# Values estimated by a neural network for possibly hypothetical materials

Crystal	Space group	Method	Plasma frequency [eV]
Ca2Ga6Al	P-3m1	ML-DFT (r2SCAN)	5.19
MnNi3	Pmmn	ML-DFT (r2SCAN)	5.06
Zr3Al6Zn9Ni2Ru7	F222	ML-DFT (r2SCAN)	2.38
orthorhombic Ra₆AgS₅	Cmcm, orthorhombic	ML-r²SCAN+rVV10	1.27
orthorhombic Cr₂Fe	Cmcm, orthorhombic	ML-DFT (r2SCAN)	2.67
cubic Sr₃Pt₈In	F4̄3m, cubic	ML-DFT (r2SCAN)	3.67
Sr2Zn4In4Ga5Pt7	P-4m2	ML-DFT (r2SCAN)	4.89
rhombohedral YPd₃Ga₇	R3̄c, rhombohedral	ML-DFT (r2SCAN)	3.66